compound & symmetry & case & functional & remark & result \\
\hline
TbMn2Al2C & P4/mmm & - & ML-DFT (r2SCAN) & - & shear modulus 87 GPa \\
amorphous Ge62S26Se12 & - & - & ML-r2SCAN+rVV10 & a learned potential made the glass & density 4.34 g/cm³ \\
Hf4NbV3In4 & I4mm & - & ML-DFT (r2SCAN) & - & plasma frequency 2.32 eV \\
rhombohedral As$_4$HgIn$_4$Se & R3m & substitutional europium on the mercury site (Eu$_{\mathrm{Hg}}$) & ML-hybrid DFT (HSE06) & further charges may be stable & transition level above valence band (+1/0) 0.01 eV \\
BaLu2CuO5 & Pnma & (121) surface & ML-DFT (r2SCAN) & - & surface energy 1.23 J/m² \\
tetragonal Sn & I4$_1$/amd & Cu in dilute solid solution & ML-DFT (r2SCAN) & - & heat of solution from its element 0.75 eV \\
orthorhombic ordered CdTe$_{0.8}$S$_{0.2}$ & Imm2 & - & ML-r2SCAN+rVV10 & - & mean lattice thermal conductivity with one isotope of each element at 300 K by the Boltzmann equation in r2SCAN 2.97 W/(m K) \\
triclinic BaCrF$_8$Sr$_2$ & P$\bar{1}$ & - & ML-r2SCAN+U & without LO-TO splitting & top optical phonon 463 cm⁻¹ \\
film of TiRu(110) on tetragonal PbTiO$_3$(100) & - & - & ML-r2SCAN+rVV10 with HSE06 band edges & this method failed a lab check & electron barrier 0.29 eV \\
tetragonal Cs$_3$F$_7$Zr(210) slab & P4/mbm & - & ML-DFT (r2SCAN) & - & surface energy 0.24 J/m² \\
trigonal CaF$_4$Pd(10$\bar{1}$1) slab & P$\bar{3}$m1 & from the bulk band edges & ML-DFT (r2SCAN) & - & ionization potential 7.01 eV \\
trigonal HfS$_2$ & P$\bar{3}$m1 & aluminum interstitial (Al$_{\mathrm{i}}$) & an ML model of the study of a defect (r2SCAN+rVV10, against HSE06's band edges) & further charges may be stable & defect's formation energy in mid-gap, under the growth that favours it -0.97 eV \\
Sr$_3$As$_4$(010) on a SrTiO$_3$(100) substrate & - & - & ML-r2SCAN+rVV10 & this method failed a lab check & work of separation 1.08 J/m² \\
monoclinic K$_2$PaS$_4$Tl & P2/m & - & ML-r2SCAN+rVV10 & - & mean electron mass 6.6 electron masses \\
hexagonal KMn$_3$Te$_3$ & P6$_3$/m & - & ML-hybrid DFT (HSE06) & - & estimated band gap 1.87 eV \\
tetragonal LuO$_4$V & I4$_1$/a & vanadium self-interstitial & ML-DD-RSH-CAM & further charges may be stable & transition level above valence band (0/-1) 3.98 eV \\
hexagonal As$_3$Ca$_2$CoZn$_2$ & P6$_3$/mmc & - & ML-DFT (r2SCAN) & - & hole mass 0.57 m_e \\
monoclinic CoIrKS$_3$ & P2$_1$/m & - & ML-r2SCAN+rVV10 & - & mean electron mass 7.7 electron masses \\
tetragonal AlCa$_2$F$_{10}$V & P4/mcc & - & ML-r2SCAN+U & - & hole mass 37 m_e \\
YGa$_2$ on Ga$_2$AsP(001) & - & - & ML-r2SCAN with HSE06 band edges & this method failed a lab check & electron barrier 0.86 eV \\
interface of InSb with In$_{0.75}$Ga$_{0.25}$As on a (001) InP substrate & - & - & ML-HSE06 + SOC & this method failed a lab check & hole barrier from the first layer into the second 1.10 eV \\
tetragonal ordered Al$_{0.5}$Ga$_{1.5}$ZnSe$_4$(001) slab & I4$_1$/amd & - & ML-DFT (r2SCAN) & - & ionization potential 5.78 eV \\
rhombohedral Fe$_2$I$_5$K$_{10}$O$_{30}$Sc$_3$ & R$\bar{3}$m & - & ML-DFT (r2SCAN) & - & electronic permittivity 3.80 \\
B$_{0.55}$Hf$_{0.27}$Ti$_{0.18}$O$_{1.255}$N$_{0.314}$ glass & - & - & ML-r2SCAN with HSE06's shift & a learned potential made the glass; this method failed a lab check & estimated Tauc gap 3.72 eV \\
GdScWO6 & P-31c & - & ML-DFT (r2SCAN) & - & shear modulus 71 GPa \\
amorphous Zn71B20W9 oxide & - & - & ML-r2SCAN+rVV10 & a learned potential made the glass & Young's modulus 76 GPa \\
CsF(100) on a Bi$_2$GeO$_5$(110) substrate & - & - & ML-r2SCAN+rVV10 & this method failed a lab check & work of separation 0.55 J/m² \\
tetragonal ClCs$_6$MnO$_{10}$Zr$_3$ & I$\bar{4}$ & - & ML-r2SCAN+U & without LO-TO splitting & top optical phonon 778 cm⁻¹ \\
amorphous Si91Ta9 oxynitride with 24% N & - & - & ML-DFT (r2SCAN) & a learned potential made the glass & formation energy -2.36 eV/atom \\
amorphous Al51Y28Si21 oxide & - & - & ML-DFT (r2SCAN) & a learned potential made the glass & formation energy -3.29 eV/atom \\
trigonal CdSb$_2$SrZn & P3m1 & vacant antimony site (Va$_{\mathrm{Sb}}$) & ML-r2SCAN+rVV10 with HSE06 band edges & further charges may be stable & transition level above valence band (+1/0) 0.29 eV \\
hexagonal BeLiSb & P6$_3$mc & - & ML-DFT (r2SCAN) & - & shear modulus 51 GPa \\